Machine-learned estimates follow: all values approximate what the named method would give, and none is a calculation or measurement. Some random noise has been added.

Property: binding energy (cost of moving the two defects far apart, all species neutral); system: Ta substituting for Si paired with Te on the O sublattice at nearest-neighbour distance in HfSiO4; ML-HSE06 value: 0.34 eV.
[ML-HSE06] The binding energy for the vanadium-on-Al substitution and the Te-on-O substitution in adjacent positions in the θ-Al2O3 lattice (remark: all defects neutral) is about -0.92 eV.
ML-HSE06 | the C-on-N substitution immediately neighbouring an extra B atom between lattice sites in BN (P63/mmc) | binding energy (neutral pair relative to its separate neutral parts, positive if bound) | 5.0 eV
At the ML-HSE06 level, the defect-pair binding energy for an extra H atom between lattice sites directly beside Ru occupying one Ga site in GaP (F-43m) (remark: all defects neutral) is about 1.04 eV.
For the nearest-neighbour configuration of B at a site normally held by Ga and one Mn atom in place of a host Ga atom in GaN, the neutral complex binding energy expected from ML-HSE06 is about 1.13 eV.
With ML-HSE06, the defect-defect binding energy for B substituting for Mg and Li at a site normally held by Mg on neighbouring sites in MgO (remark: all defects neutral) is 6.1 eV.
Entry for the Co_i defect and one Cu atom in an interstitial position side by side in bulk 2H-WS2: ML-HSE06 binding energy (drop in energy from two distant neutral defects to one neutral pair) = 0.47 eV.
Property: pair binding energy (energy of the isolated neutral defects minus that of the neutral pair); system: substitutional Te on the S site as a nearest neighbour of an adsorbed Hf atom in monolayer WS2; ML-HSE06 value: about -0.9 eV.
Question: For a defect pair in monolayer WSe2 with the Si_Se substitutional defect next to the Hf-on-W substitution, what is the binding energy (drop in energy from two distant neutral defects to one neutral pair) in ML-HSE06? Answer: 0.4 eV.
The short answer is that the ML-HSE06 binding energy (drop in energy from two distant neutral defects to one neutral pair) for H substituting for S paired with a single As atom replacing S at nearest-neighbour distance in bulk 2H-WS2 is about 1.0 eV.
For one N atom in an interstitial position in the first coordination shell of one Sb atom in place of a host Mg atom in MgO (Fm-3m), the binding energy (neutral pair relative to its separate neutral parts, positive if bound) expected from ML-HSE06 is 4.1 eV.
For a vacant Cu site and Cl on the O sublattice on neighbouring sites in cuprite Cu2O, the pair stabilization energy (energy saved by combining two neutral defects into a neutral complex) expected from ML-HSE06 is 2.5 eV.
In the ML-HSE06 description of Li on the B sublattice as a nearest neighbour of Na at an interstitial site in bulk hexagonal BN, the pair binding energy (neutral charge states, negative if unbound) is 5.2 eV.
With the ML-HSE06 functional, the defect-pair binding energy for an adsorbed H atom directly beside substitutional Br on the Se site in monolayer WSe2 (remark: all defects neutral) works out to 0.87 eV.
In ML-HSE06, the neutral-pair binding energy associated with interstitial Al as a nearest neighbour of the Mo-on-Zn substitution in zinc-blende ZnS is about 2.4 eV.
In this work, the binding energy (energy released when two neutral defects form a neutral pair) for Zr at an interstitial site and H substituting for S in adjacent positions in the zinc-blende ZnS lattice at the ML-HSE06 level is about 2.80 eV.
For reference, the ML-HSE06 association energy (energy released on pairing, with all species neutral) for ZnSe in which the V_Zn defect has captured an extra Mo atom between lattice sites is 4.4 eV.
Modelling a defect pair in α-Al2O3 with a single Zr interstitial next to Si occupying one Al site with ML-HSE06, one finds that the binding energy (energy released when two neutral defects form a neutral pair) is 2.0 eV.
